Estimates, from a fitted model

compound | ML-estimated band gap energy [eV]
CaLaGe2ClO6: 4.98
RbPrH4 (rubidium praseodymium hydride): 3.73
SrO2N6H4: 4.33
CoCs1.4K0.6Se2 (cobalt cesium potassium selenide): 1.92
Dy1.2Ce0.8Hf2O7 (dysprosium cerium hafnium oxide): 3.39
InAs0.29P0.71: 1.10
AsAuBiSe3: 0.80
Gd0.7Y0.3VO4 (gadolinium yttrium vanadium oxide): 3.63
K3Sr3Mo2P3Se16: 1.77
LiYb(PS3)2: 1.77
Cs4K6Fe3As6S28: 1.83
CaNb0.25Ta0.75NO2: 2.32
K2SrNi(PO4)2: 4.38
Sr0.5Ta0.95V0.05O3 (strontium tantalum vanadium oxide): 3.52
CuF7Nb: 3.76
ZnInBiS4 (zinc indium bismuth sulfide): 1.73
Bi2S0.2W0.8I2O11: 3.31
La0.5Bi1.5S3 (lanthanum bismuth sulfide): 0.95
Ge0.77Sb0.23Te: 0.57
Li2Ga2SiS6: 4.07
Ba0.99TiCd0.01Se3 (barium titanium cadmium selenide) (P31c): 0.18
Li2ZnSn0.25Ge0.75Se4: 1.97
Ge0.98Pt0.02: 0.67
NaZn2FeO4 (sodium zinc iron oxide): 2.55